Note: every value here is a machine-learned estimate of the named method's result; none was calculated or measured. Some random noise has been added.

Applied to the first-neighbour pair formed by one Sn atom in place of a host Ge atom and a vacant Ge site in quartz-type GeO2, estimated HSE06 gives the neutral-pair binding energy (positive when the pair is more stable than its separate neutral parts) as 2.9 eV.
The short answer is that the estimated HSE06 pair binding energy (energy of the isolated neutral defects minus that of the neutral pair) for the S_i defect and one S atom in place of a host As atom in adjacent positions in the zinc-blende BAs lattice is 2.7 eV.
If estimated HSE06 is used for crystalline InGaZnO4, with Ga and Zn ordered in rows containing P occupying one O site and a vacancy on the In sublattice as nearest neighbours, the resulting binding energy (neutral pair relative to its separate neutral parts, positive if bound) is 5.3 eV.
The binding energy (neutral pair relative to its separate neutral parts, positive if bound) for a single Au interstitial paired with the Pd-on-W substitution at nearest-neighbour distance in WSe2 (P63/mmc), according to estimated HSE06, is 1.6 eV.
For a defect pair in zircon, ZrSiO4 with Ca at a site normally held by Zr next to the Mo interstitial, the estimated HSE06 pair binding energy (energy of the isolated neutral defects minus that of the neutral pair) is 6.67 eV.
When the first-neighbour pair formed by one C atom in place of a host O atom and a single Se atom replacing O in hexagonal La2O3 is treated with estimated HSE06, the association energy (energy released on pairing, with all species neutral) is about 0.5 eV.
Estimated HSE06 predicts the pair dissociation energy (energy needed to split the neutral pair into isolated neutral defects) for the Nb_i defect paired with Te substituting for O at nearest-neighbour distance in litharge-type SnO to be about -0.5 eV.
In the case of GaP containing Se at a site normally held by P and Ti at an interstitial site as nearest neighbours, the neutral binding energy (referenced to the two isolated neutral defects, positive if pairing is favoured) from estimated HSE06 is about 0.3 eV.
Result for a complex of a single Fe interstitial and an interstitial Fe atom at nearest-neighbour separation in wurtzite ZnO, estimated HSE06 level, neutral complex binding energy: 0.9 eV.
Question: For substitutional As on the O site and interstitial Mn side by side in LaAlO3 (R-3c), what is the pair binding energy (neutral charge states, negative if unbound) in estimated HSE06? Answer: 3.9 eV.
